{"compound": "In8W7Se15S7", "space_group": "P-3", "method": "ML-G0W0 with spin-orbit coupling", "predicted bandgap [eV]": 0.90}
{"compound": "Co3Ir(112) surface", "space_group": "I4/mmm", "method": "ML-r2SCAN meta-GGA", "work function Φ [eV]": 5.09}
{"compound": "non-crystalline Ge-Te-Se-Sb (29 at.% Te, 24 at.% Se and 12 at.% Sb, balance Ge)", "method": "ML-r²SCAN+D3", "remark": "a learned potential made the glass", "formation energy per atom (ΔEf) [eV atom⁻¹]": -0.03}
{"compound": "LaVO4 (010) [P21/c]/Si3Ge (112) [P-4m2] [diamond structure (110)] stack", "method": "ML-r²SCAN+rVV10 with HSE06 band edges", "valence-band edge of the film above that of the substrate [eV]": -4.19}
{"compound": "AlWO3", "space_group": "R-3", "method": "ML-r2SCAN meta-GGA", "predicted bandgap [eV]": 1.11}
{"compound": "CuZnAuSiTeSe2S", "space_group": "P21", "method": "ML-r2SCAN meta-GGA", "ΔHf [eV atom⁻¹]": -0.39}
{"compound": "non-crystalline Te-Ga-Ta (37 at.% Ga and 2 at.% Ta, balance Te)", "method": "an ML model of a learned potential", "ρ [g/cm³]": 5.13}
{"compound": "SrBe13(110) surface", "space_group": "Fm-3c", "method": "ML-r2SCAN meta-GGA", "work function Φ [eV]": 3.80}